Predictions of a model fitted to DFT (not first-principles results)

crystal	theory	remark	threshold shift [V]
amorphous SiO₂/HfO₂ gate stack with 75% Ti–25% Pb oxide dipole layer	ML-r2SCAN	a learned potential made the glass; this method failed a lab check; the HfO2 is largely crystalline	-0.296
amorphous SiO₂/HfO₂ gate stack with 75% Pa–25% Ce oxide dipole layer	ML-r2SCAN	a learned potential made the glass; this method failed a lab check; the HfO2 is largely crystalline	-0.371
amorphous SiO2/HfO2 with an oxide layer of 75% Ba and 25% B	ML-r2SCAN	a learned potential made the glass; this method failed a lab check; the HfO2 is largely crystalline	-1.221
amorphous SiO2/HfO2 with an oxide layer of 75% Ti and 25% Ca	ML-r2SCAN	a learned potential made the glass; this method failed a lab check; the HfO2 is largely crystalline	-0.266
amorphous SiO2/HfO2 with an oxide layer of Sn, at 3.6×10¹⁴ cations/cm²	ML-r2SCAN	a learned potential made the glass; this method failed a lab check; the HfO2 is largely crystalline	-0.016
amorphous SiO₂/HfO₂ gate stack with 50% P–50% Zr oxide dipole layer	ML-r2SCAN	a learned potential made the glass; this method failed a lab check; the HfO2 is largely crystalline	-0.293
amorphous SiO₂/HfO₂ gate stack with 50% Ba–50% La oxide dipole layer	ML-r2SCAN	a learned potential made the glass; this method failed a lab check; the HfO2 is largely crystalline	-1.063
amorphous SiO₂/HfO₂ gate stack with 50% Lu–50% Nb oxide dipole layer	ML-r2SCAN	a learned potential made the glass; this method failed a lab check; the HfO2 is largely crystalline	-0.066
amorphous SiO₂/HfO₂ gate stack with 50% Ho–50% Sn oxide dipole layer	ML-r2SCAN	a learned potential made the glass; this method failed a lab check; the HfO2 is largely crystalline	-0.182
amorphous SiO2/HfO2 with an oxide layer of 75% Ta and 25% B	ML-r2SCAN	a learned potential made the glass; this method failed a lab check; the HfO2 is largely crystalline	-0.211
amorphous SiO2/HfO2 with an oxide layer of 50% Ac and 50% In	ML-r2SCAN	a learned potential made the glass; this method failed a lab check; the HfO2 is largely crystalline	-0.459
amorphous SiO₂/HfO₂ gate stack with 75% Ca–25% Ce oxide dipole layer	ML-r2SCAN	a learned potential made the glass; this method failed a lab check; the HfO2 is largely crystalline	-0.752
amorphous SiO₂/HfO₂ gate stack with 75% Pa–25% V oxide dipole layer	ML-r2SCAN	a learned potential made the glass; this method failed a lab check; the HfO2 is largely crystalline	-0.258
amorphous SiO₂/HfO₂ gate stack with 75% Al–25% P oxide dipole layer	ML-r2SCAN	a learned potential made the glass; this method failed a lab check; the HfO2 is largely crystalline	0.055
amorphous SiO₂/HfO₂ gate stack with 75% B–25% Li oxide dipole layer	ML-r2SCAN	a learned potential made the glass; this method failed a lab check; the HfO2 is largely crystalline	-0.582
amorphous SiO₂/HfO₂ gate stack with 50% Pb–50% Ti oxide dipole layer	ML-r2SCAN	a learned potential made the glass; this method failed a lab check; the HfO2 is largely crystalline	-0.487
amorphous SiO₂/HfO₂ gate stack with 75% Yb–25% Ta oxide dipole layer	ML-r2SCAN	a learned potential made the glass; this method failed a lab check; the HfO2 is largely crystalline	-0.171
amorphous SiO₂/HfO₂ gate stack with 75% Rb–25% In oxide dipole layer	ML-r2SCAN	a learned potential made the glass; this method failed a lab check; the HfO2 is largely crystalline	-1.706
amorphous SiO₂/HfO₂ gate stack with 50% Sn–50% Sc oxide dipole layer	ML-r2SCAN	a learned potential made the glass; this method failed a lab check; the HfO2 is largely crystalline	-0.101
amorphous SiO₂/HfO₂ gate stack with 75% Gd–25% Ce oxide dipole layer	ML-r2SCAN	a learned potential made the glass; this method failed a lab check; the HfO2 is largely crystalline	-0.478
amorphous SiO₂/HfO₂ gate stack with 75% V–25% Li oxide dipole layer	ML-r2SCAN	a learned potential made the glass; this method failed a lab check; the HfO2 is largely crystalline	-0.522
amorphous SiO₂/HfO₂ gate stack with 50% Ac–50% Lu oxide dipole layer	ML-r2SCAN	a learned potential made the glass; this method failed a lab check; the HfO2 is largely crystalline	-0.428
amorphous SiO₂/HfO₂ gate stack with 75% Sr–25% Al oxide dipole layer	ML-r2SCAN	a learned potential made the glass; this method failed a lab check; the HfO2 is largely crystalline	-0.889
amorphous SiO₂/HfO₂ gate stack with 75% Nb–25% Pr oxide dipole layer	ML-r2SCAN	a learned potential made the glass; this method failed a lab check; the HfO2 is largely crystalline	-0.256
a-SiO₂/(B,Mg)Ox/a-HfO₂ (interlayer with B:Mg = 50:50 and 10.9×10¹⁴ cations cm⁻²)	ML-r2SCAN	a learned potential made the glass; this method failed a lab check; the HfO2 is largely crystalline	-0.281
amorphous SiO2/HfO2 with an oxide layer of 75% Ti and 25% W	ML-r2SCAN	a learned potential made the glass; this method failed a lab check; the HfO2 is largely crystalline	-0.150
amorphous SiO2/HfO2 with an oxide layer of 75% Ge and 25% Ga	ML-r2SCAN	a learned potential made the glass; this method failed a lab check; the HfO2 is largely crystalline	-0.006
amorphous SiO₂/HfO₂ gate stack with 75% Al–25% Cs oxide dipole layer	ML-r2SCAN	a learned potential made the glass; this method failed a lab check; the HfO2 is largely crystalline	-0.529
amorphous SiO2/HfO2 with an oxide layer of 75% Na and 25% Mg	ML-r2SCAN	a learned potential made the glass; this method failed a lab check; the HfO2 is largely crystalline	-1.325
amorphous SiO₂/HfO₂ gate stack with 75% Al–25% Sc oxide dipole layer	ML-r2SCAN	a learned potential made the glass; this method failed a lab check; the HfO2 is largely crystalline	0.070
amorphous SiO₂/HfO₂ gate stack with 50% Pa–50% Li oxide dipole layer	ML-r2SCAN	a learned potential made the glass; this method failed a lab check; the HfO2 is largely crystalline	-0.599
amorphous SiO₂/HfO₂ gate stack with 50% Tb–50% Y oxide dipole layer	ML-r2SCAN	a learned potential made the glass; this method failed a lab check; the HfO2 is largely crystalline	-0.406